Machine-learning estimates, not calculations

According to estimated r²SCAN+rVV10, I4/mmm RbAgO(110) on I41/a BaWO4(101) has a work of separation of 0.7 J/m².
According to estimated r²SCAN+rVV10, Ta(110) on a Ta-ended tungsten carbide-type TaN(0001) substrate (remark: this method has passed no lab check, and failed one on pairs that react) has a work of separation of 5.6 J/m².
According to estimated r²SCAN+rVV10, Pnma TiSi(210) on P-62m Pt2Ge(10-10) has a work of separation of 3.3 J/m².
According to estimated r²SCAN+rVV10, the cubic Ca3SnO(110)/tetragonal SnO2(110) interface has a work of separation of 2 J/m².
At the estimated r²SCAN+rVV10 level, the B2 TiTc(111)/cubic AlP(111)B interface (remark: this method failed a lab check: work of separation) shows a work of separation of 3.9 J/m².
At the estimated r²SCAN+rVV10 level, the tetragonal CoSn2(110)/orthorhombic RbO(011) interface (remark: this method failed a lab check: work of separation) shows a work of separation of 0.5 J/m².
At the estimated r²SCAN+rVV10 level, the rhombohedral Sb2Te3(0001)/pyrochlore Lu2Sn2O7(110) interface shows a work of separation of 0.4 J/m².
At the estimated r²SCAN+rVV10 level, Pm-3m ZrRu(110) on I4/mmm WSi2(110) shows a work of separation of 4.2 J/m².
At the estimated r²SCAN+rVV10 level, the tetragonal AlInAs2(001) [zincblende (100)]/tetragonal AlGaAs2(001) [zincblende (100)] interface shows a work of separation of 1.1 J/m².
According to estimated r²SCAN+rVV10, the L10 MnPt(001)/InSe(0001) (P6_3/mmc) interface (remark: this method failed a lab check: work of separation) has a work of separation of 1.2 J/m².
At the estimated r²SCAN+rVV10 level, C2/c Cu6Sn5(001) on Im-3m Li(110) shows a work of separation of 1.9 J/m².
According to estimated r²SCAN+rVV10, Fm-3m VH2(111) on P63/mmc Al5C3N(0001) (remark: this method failed a lab check: work of separation) has a work of separation of 0.8 J/m².